Calculated results with some random noise added

We ran approximate HSE06 on a C–Y defect pair (C<sub>O</sub>–Y<sub>Zr</sub>) in baddeleyite (zirconia) (remark: C_O–Y_Zr(+5) may not be converged) and found that its transition level above valence band (+5/+3) is 2.28 eV.
We ran approximate HSE06 on a Ta–Zr defect pair (Ta<sub>Hf</sub>–Zr<sub>Hf</sub>) in polar orthorhombic hafnium oxide in Pca2<sub>1</sub>, #29 (remark: some electrons of Ta_Hf–Zr_Hf(-4) may be the host's own) and found that its transition level above valence band (-3/-4) is 5.27 eV.
When a La–vacancy defect pair (La<sub>Al</sub>–V<sub>O</sub>) in alpha-alumina in R-3c, #167 is calculated with approximate HSE06 (remark: a lower state of La_Al–v_O(+3) may be missing), the transition level above valence band (+3/+2) is 0.02 eV.
We ran approximate HSE06 on a F–N defect pair (F<sub>O</sub>–N<sub>O</sub>) in beta-gallium oxide (remark: F_O–N_O(+4) may not be converged) and found that its transition level above valence band (+4/+2) is 0.04 eV.